Estimated by a model fitted to DFT

{"compound": "monoclinic HfO2", "space_group": "P21/c", "system": "interstitial Cu next to interstitial F", "method": "surrogate HSE06 hybrid DFT", "remark": "shallow levels aren't counted", "(+/0) level relative to the valence band maximum [eV]": 2.62}
{"compound": "α-SnO", "space_group": "P4/nmm", "system": "C on Sn's site next to a vacancy of O", "method": "surrogate HSE06 hybrid DFT", "remark": "shallow levels aren't counted", "(2+/+) level relative to the valence band maximum [eV]": 0.46}
{"compound": "anatase titania", "space_group": "I4_1/amd", "system": "P–Sr defect pair (P_O–Sr_Ti)", "method": "estimated HSE06 hybrid DFT", "remark": "shallow levels aren't counted", "(5+/3+) level relative to the valence band maximum [eV]": 2.06}
{"compound": "cubic Y2O3", "space_group": "Ia-3", "system": "Sc on Y's site next to Zn on Y's site", "method": "ML-HSE06 hybrid DFT", "remark": "shallow levels aren't counted", "(-/3-) level relative to the valence band maximum [eV]": 5.32}